Estimated by a model fitted to DFT

{"compound": "c-BAs", "system": "Ca on the B site beside C replacing an As atom", "method": "ML-HSE06", "binding energy (positive if they attract) (C_As(-1) + Ca_B(+1) → C_As–Ca_B(0)) [eV]": 1.53}
{"compound": "wurtzite AlN", "system": "As on N's site next to Ge on Al's site", "method": "ML-estimated HSE06", "binding energy (positive if they attract) (between neutral defects) [eV]": 0.91}
{"compound": "tetragonal SrTiO3", "space_group": "I4/mcm", "system": "substitutional Ca on the Ti site directly beside a single Sc atom replacing Sr", "method": "ML-estimated HSE06", "binding energy (positive if they attract) (Ca_Ti(-2) + Sc_Sr(+1) → Ca_Ti–Sc_Sr(-1)) [eV]": 0.22}
{"compound": "HfZrO4", "space_group": "Pc", "system": "single C atom replacing O and Be at an interstitial site side by side, an ordered alloy", "method": "ML-estimated HSE06", "energy released by the reaction C_O(+6) + Be_i(+2) → C_O–Be_i(+8) [eV]": -1.01}
{"compound": "anatase TiO2", "system": "complex of C in place of one Ti atom and Nb substituting for Ti", "method": "ML-HSE06", "binding energy (positive if they attract) (C_Ti(+1) + Nb_Ti(+1) → C_Ti–Nb_Ti(+2)) [eV]": 0.08}
{"compound": "α-Al2O3", "system": "Se occupying one O site and substitutional Sb on the Al site side by side", "method": "estimated HSE06", "complex binding energy with E_F at the conduction band's bottom [eV]": 0.85}
{"compound": "4H-SiC", "space_group": "P63mc", "system": "substitutional Al on the C sublattice paired with O in place of one C atom", "method": "ML-estimated HSE06", "binding energy (positive if they attract) (Al_C(0) + O_C(+2) → Al_C–O_C(+2)) [eV]": 0.73}
{"compound": "tungstenite (WS2)", "space_group": "P63/mmc", "system": "Ta substituting for W beside Be substituting for W", "method": "ML-estimated HSE06", "equilibrium binding energy at the valence band's top [eV]": 0.5}
{"compound": "β-Ga2O3", "system": "Cl_O substitutional defect with one Li atom in place of a host Ga atom as its nearest neighbour", "method": "estimated HSE06", "binding energy with the Fermi level at mid-gap [eV]": 1.67}
{"compound": "zinc-blende GaP", "system": "extra H atom between lattice sites adjacent to the W-on-Ga substitution", "method": "ML-estimated HSE06", "binding energy, neutral complex from neutral partners [eV]": 1.75}
{"compound": "α-quartz SiO2", "system": "P_Si substitution next to sulfur replacing an oxygen atom", "method": "ML-predicted HSE06", "energy lowering upon pairing, P_Si(+1) + S_O(0) → P_Si–S_O(+1) [eV]": 0.24}
{"compound": "crystalline InGaZnO4, with Ga and Zn ordered in rows", "system": "Fe at a site normally held by Ga immediately neighbouring Al on the Ga sublattice", "method": "estimated HSE06", "binding energy evaluated at the conduction band's bottom [eV]": 0.05}